Estimates for ideal, clean interfaces

Formula	Theory	Remark	Ideal work of separation (W_sep) [J/m^2]
LaMg(100) [Pm-3m]/Ni3P(100) [I-4] stack	estimated r²SCAN+rVV10	-	3.28
Fm-3m VN(100) on P21/c Ca3WO6(001)	estimated r²SCAN+rVV10	this method failed a lab check: work of separation	1.4
Ru(0001) [P63/mmc]/TlInTe2(100) [I4/mcm] stack	estimated r²SCAN+rVV10	this method failed a lab check: work of separation	1.58
CaCO3(10-14) [R-3c]/KBrO3(11-20) [R3m] stack	estimated r²SCAN+rVV10	-	0.53